# Predictions of a model fitted to DFT (not first-principles results)

When trigonal Mn(BaO3)2 (space group P-3, No. 147) is calculated with ML-r²SCAN+U+rVV10, the predicted E_gap is 0.71 eV.
We ran ML-DFT-r2SCAN on orthorhombic ScPdAs (space group Pnma, No. 62) and found that its predicted E_gap is 0.00 eV.
When hexagonal Si5P (space group P-62m, No. 189) is calculated with ML-DFT-r2SCAN, the predicted E_gap is 0.04 eV.
When trigonal Cs3Hf3Tl5H2F23 (space group P312, No. 149) is calculated with ML-DFT-r2SCAN, the predicted E_gap is 2.47 eV.
We ran ML-DFT-r2SCAN on AgPtTe (space group P4/nmm) and found that its predicted E_gap is 0.00 eV.
When monoclinic C10H7GeAu2 (space group P21/c, No. 14) is calculated with ML-r²SCAN+rVV10, the predicted E_gap is 2.21 eV.
When cubic Hf4SnN3 (space group Pm-3m, No. 221) is calculated with ML-r²SCAN+rVV10, the predicted E_gap is 0.00 eV.
When trigonal Sr2(MoO4)2·H2O (space group P3121, No. 152) is calculated with ML-DFT-r2SCAN, the predicted E_gap is 4.31 eV.